At the ML-RPBE level, a (001)-oriented tetragonal Al2AuW surface in No. 123 shows a CO adsorption energy (RPBE) of -1.06 eV.

At the ML-r2SCAN level, tetragonal S4SeSn5 in No. 82 (temperature: 300) shows an isotopically pure average lattice thermal conductivity at 300 K (r2SCAN, BTE) of 1.37 W/(m·K).

According to ML-r2SCAN, Pd3Rh7Sn4 in C2/m has a bare plasma frequency ωpl of 3.08 eV.

At the ML-r2SCAN level, orthorhombic B2BaO7Sb2 in No. 62 shows a low-frequency dielectric constant of 10.5.

At the ML-r²SCAN+rVV10 level, the Zn–Ga exchange defect in rhombohedral As4Ga4SZn in No. 160 (charge: 0) shows a swap energy ΔE_swap for two nearby atoms of 0.29 eV.

According to ML-HSEsol, monoclinic As2Ba4Se in No. 9 has a predicted energy gap of 1.69 eV.

According to ML-r²SCAN+rVV10 with HSE06 band edges, tetragonal Mo3B2(201)/trigonal CdAs2O6(10-10) (remark: this method failed a lab check) has a Schottky barrier height for electrons of 0.35 eV.

At the ML-HSE06 level, rhombohedral LiO3V in No. 148 shows a predicted energy gap of 4.06 eV.